These calculated values have been blurred a little, so none is exact.

In the approximate r2SCAN+rVV10 description of tetragonal SrCu2O2(100) covered by orthorhombic BaSiO3(001), the work of interfacial separation is about 0.9 J m-2.
When S for Si in the film (site 1, with 3 Ge and 1 Si as neighbours) at a contact of amorphous Ti0.50(Si,Ge)0.50 on Si0.5Ge0.5, wide sample 6 is treated with approximate r2SCAN (VASP, unrelaxed, k points: 3), the ΔΦBn is about -0.17 eV.
For a substitutional C impurity at the O site next to a substitutional Sr impurity at the Hf site in monoclinic HfO2 (remark: the host may rearrange around Sr_Hf(0)), we find the approximate HSE06 Eb (> 0 is attractive) for neutral defects to be 5.20 eV.
Next is Zr in Ta at 700 K, where approximate r2SCAN puts the segregation energy at the most favourable site at -0.7 eV.
The table lists the approximate r2SCAN energy to transfer the dopant from the Si0.75Ge0.25 interior to the interface for the Si0.75Ge0.25/Si(001) interface containing Na interstitials (1.69×10¹⁴ cm⁻²) (remark: the alloy is an ordered stand-in) as 0.0 eV.
For the AlAs/GaAs(001) interface, the approximate r2SCAN valence band lineup (AlAs measured from GaAs) is -0.79 eV.
The entry for monolayer WSi2N4 on ZrSiS records the approximate r2SCAN+rVV10 unrelaxed work of separation W_sep as about 0.26 J m-2.
For a system consisting of an atom of antimony inserted among 3 Ti and 5 Ge neighbours in a void of the amorphous Ti0.50Ge0.50 contact film on Ge (sample no. 1, site no. 1), the approximate r2SCAN (VASP, unrelaxed, k points: 4, spin orbit: False) segregation energy with respect to a bulk site is about 0.6 eV.
For reference, the approximate HSE06 Eb (> 0 is attractive) for neutral defects for a substitutional B impurity at the Si site next to a substitutional O impurity at the C site in 4H-SiC (P6_3mc) is 3.81 eV.
